Machine-learning estimates, not calculations

Within ML-HSE06, a H_i interstitial beside a Be_i interstitial in alpha-SnO (P4/nmm) is found to have a binding energy (Fermi level at mid-gap) of -0.28 eV.

Within ML-r2SCAN, C_int [+2] in Al2O3 (R-3c) (corundum) is found to have a migration barrier of 2.44 eV.

Ge on the Cu site beside Al substituting for Cu in cuprite Cu2O was studied in ML-estimated HSE06, where its stabilization energy of the pair in Al_Cu(0) + Ge_Cu(-1) → Al_Cu–Ge_Cu(-1) equals 0.11 eV.

The +2 state of Pt(i) in YOF (R-3m) (rhombohedral) was studied in estimated r2SCAN, where its migration barrier equals 2.08 eV.